Q: What does ML-r²SCAN+rVV10 give for melt-quenched amorphous 59.8HfO2-22.7BaO-14.4TiO2-3.1Y2O3 (mol%) (remark: a learned potential made the glass)?
A: The formation energy is -3.63 eV/atom.